# Estimates from a network trained on simulations

B2O3 (space group R-3c), substitutional Si impurity at the B site (Si_{B}) | ML-r2SCAN with HSE06 band edges (remark: further charges may be stable) | trap level E_t − E_v (0/+): 4.79 eV
CrMn on top of a-Al2O3 | ML-r²SCAN (remark: a learned potential made the glass) | W_sep (unrelaxed): 2.41 J m-2
AgH (space group P63mc), (10-10) surface, from the bulk band edges | ML-r²SCAN | ionization potential: 5.15 eV
NaAc(SO4)2 (space group P-1), (010) surface | ML-r²SCAN | E_surf: 0.37 J m-2